Estimated by a model fitted to DFT

4H-SiC (space group P6$_3$mc), Bi$_\text{Si}$–Mg$_\text{Si}$ by estimated HSE06 hybrid DFT (remark: shallow levels aren't counted) -> transition level above valence band (+1/0) 0.33 eV
monoclinic ZrO2 (space group P21/c), K on Zr's site next to Sr on Zr's site by ML-predicted HSE06 hybrid DFT -> binding energy (positive if they attract) (Fermi level at mid-gap) -0.71 eV